Neural-network predictions for materials that may not exist

crystal, space group, system, method, remark, result
amorphous Zn43Zr31Al26 oxynitride with 28% N, -, -, ML-r2SCAN+rVV10, a learned potential made the glass, tensile modulus 124 GPa
film of Pd(001) on HfO2(111) (baddeleyite structure), -, -, ML-r2SCAN+rVV10 with HSE06 band edges, -, Schottky barrier height for electrons 2.4 eV
rhombohedral Ca3TlSbTe2, "R-3m, No. 166", -, ML-r²SCAN, -, G 22 GPa
film of Ni(111) on CaTiO3(001) (orthorhombic perovskite structure), -, -, ML-r2SCAN+rVV10 with HSE06 band edges, -, Schottky barrier height for electrons 0.3 eV
Hf(0001) on TiSi(110) (FeB structure), -, -, ML-r2SCAN+rVV10, this method failed a lab check, ideal work of separation 3.5 J/m²
CaAl2HfO6, Pnnm, -, ML-r²SCAN, -, static dielectric constant ε0 14
rhombohedral KSn2(PO4)3, "R-3c, No. 167", -, ML-r²SCAN, -, valence-band hole effective mass 3.0 mₑ
rhombohedral K6OCl4, "R-3c, No. 167", -, ML-r2SCAN+rVV10, without LO-TO splitting, top zone-centre optical mode 307 cm^-1
monoclinic InGa3Te4, "Pm, No. 6", -, ML-r2SCAN+rVV10, -, G 15 GPa
orthorhombic Y2Zn2TaN5, "Cmc21, No. 36", interstitial N, ML-r2SCAN with HSE06 band edges, further charges may be stable, acceptor ionization energy (-1/0) 1.4 eV
(1 1 2)-oriented tetragonal FeIr8 surface, "I4/mmm, No. 139", -, ML-r²SCAN, -, E_surf 2.7 J/m²
film of Ag(111) on LaPO4(010) (monazite structure), -, -, ML-r2SCAN+rVV10 with HSE06 band edges, -, Schottky barrier height for electrons 3.6 eV
rhombohedral MgSn(AcO3)2, "R-3, No. 148", -, ML-r²SCAN, -, high-frequency dielectric constant 4.1
amorphous 64ZrO2·16.3La2O3·19.8ZnO, -, -, ML-r2SCAN+rVV10, a learned potential made the glass, energy of formation from the elements -3.4 eV per atom
triclinic Ca2ZrTl2HgF12, "P-1, No. 2", -, ML-r²SCAN, -, valence-band hole effective mass 4 mₑ
CuGa2/CdTe(001), -, -, ML-r²SCAN, -, interfacial energy σ 0.6 J/m²
cubic NaAlGe, "F-43m, No. 216", "antisite Al on the Ge sublattice, Δμ at the growth limit of lowest defect ΔHf", ML-r2SCAN with HSE06 band edges, further charges may be stable, formation energy for EF in the middle of the band gap 0.6 eV
orthorhombic CuMgBeO4, "Imma, No. 74", calculated at 300 K, ML-r2SCAN+U, -, isotope-pure lattice thermal conductivity (LTC) 20 W/mK
triclinic MoNbPS5, "P-1, No. 2", -, ML-HSE06+D3, -, estimated VBM–CBM gap 1.1 eV
tetragonal Zn5Al4, "I4/mmm, No. 139", -, ML-r²SCAN, -, estimated VBM–CBM gap 0.0 eV
Li2CoN, Immm, -, ML-r²SCAN, -, ρ(300 K) 15 μΩ cm
orthorhombic V3FeNi2Cl13, "Amm2, No. 38", -, ML-r2SCAN+U+rVV10, -, valence-band hole effective mass 12 mₑ
orthorhombic CsVO2(NO3)2, "P212121, No. 19", -, ML-r2SCAN+U, -, G 6 GPa
Ca, Im-3m, dilute Fe solute, ML-r²SCAN, -, E_sol relative to the pure solute element 1.3 eV
film of Ir(001) on HfGeO4(001) (scheelite structure), -, -, ML-r2SCAN+rVV10 with HSE06 band edges, -, Schottky barrier height for electrons 2.5 eV
monoclinic HfTe4IrO12, "P21/c, No. 14", -, ML-r2SCAN+rVV10, -, valence-band hole effective mass 9 mₑ
amorphous Si65Ca18La17 oxynitride with 37% N, -, -, ML-r2SCAN+rVV10, a learned potential made the glass, energy of formation from the elements -2.5 eV per atom
KLa2V3O9, P63/mmc, -, "ML-r2SCAN+U, with HSE06's ε∞", -, static dielectric constant ε0 44
hexagonal Hf4Ti8In3Ge3N6, "P-6m2, No. 187", -, ML-r²SCAN, -, formation enthalpy -1.3 eV per atom
tetragonal BaSr2In2O6, "I4/mmm, No. 139", "neutral O-site vacancy, O-rich", ML-r²SCAN, -, formation energy E_f 3.8 eV
single-layer GaS/Hf(10-10), -, -, ML-r2SCAN+rVV10, -, work of separation without relaxation 6.1 J/m²
tetragonal Pt9ZnAl2, "P4/mmm, No. 123", -, ML-r²SCAN, -, bulk modulus B 245 GPa